Machine-learning estimates, not calculations

| formula | symmetry | case | functional | remark | result |
|---|---|---|---|---|---|
| 2H-AlN | - | vacant aluminum site paired with a cobalt interstitial | ML-estimated HSE06 | shallow levels aren't counted | thermodynamic charge transition level (-1/-2) from the valence band 3.05 eV |
| bixbyite In2O3 | Ia-3 | interstitial Fe next to interstitial N | ML-predicted HSE06 | shallow levels aren't counted | ε(+1/0) − E_V 2.49 eV |
| wurtzite GaN | - | boron substituting for gallium next to molybdenum in place of one gallium atom | ML-predicted HSE06 | shallow levels aren't counted | transition level above valence band (+3/+2) 0.88 eV |
| rutile SnO2 | P42/mnm | Ti on Sn's site next to a vacancy of Sn | surrogate HSE06 | shallow levels aren't counted | thermodynamic +2/+1 level above the valence band 0.16 eV |